Machine-learning estimates, not calculations

Crystal  Case  Theory  Remark  Result
baddeleyite-type HfO2  Cu-Cu pair (Cu_i–Cu_i)  ML-DFT-HSE06  shallow levels aren't counted  charge-state transition level (+4/+3) under the CBM 3.84 eV
cubic diamond (C)  Ge at a substitutional site neighboring vanadium at a substitutional site  surrogate DFT-HSE06  shallow levels aren't counted  charge-state transition level (+1/0) under the CBM 2.64 eV
baddeleyite (ZrO2)  Fe-O pair (Fe_i–O_i)  surrogate DFT-HSE06  shallow levels aren't counted  charge-state transition level (0/−1) under the CBM 2.26 eV